crystal	symmetry	functional	permittivity at 633 nm (ε1)
Ag2PbTe3	P-3m1, no. 164	ML-r²SCAN+rVV10	-2.7